Surrogate-model predictions

PdCu<sub>3</sub> (100) on Ta<sub>2</sub>GaC (0001) by estimated r2SCAN+rVV10 => work of separation 4.8 J/m²
Pm-3n Nb3Pt(111) on P63mc ZnO(10-10) by estimated r2SCAN+rVV10 (remark: this method failed a lab check: work of separation) => work of separation 2.6 J/m²
BeO<sub>2</sub>H<sub>2</sub> (001) on Na<sub>4</sub>OI<sub>2</sub> (001) by estimated r2SCAN+rVV10 => work of separation 0.5 J/m²
interface between AgMg (110) and TaN-ended TaN (0001) (ε-TaN type) by estimated r2SCAN+rVV10 (remark: this method has passed no lab check, and failed one on pairs that react) => work of separation 2.3 J/m²
P4/mmm Ba2Nb5O9(001) on P42/mnm SnO2(110) by estimated r2SCAN+rVV10 (remark: this method failed a lab check: work of separation) => work of separation 1.8 J/m²
CaAg (111) on Zn (0001) by estimated r2SCAN+rVV10 => work of separation 1.5 J/m²
MgAg (110) on RuSi (100) by estimated r2SCAN+rVV10 (remark: this method failed a lab check: work of separation) => work of separation 2.6 J/m²
Pm-3m FeNi3(111) on P63/mmc Sr(0001) by estimated r2SCAN+rVV10 => work of separation 2.3 J/m²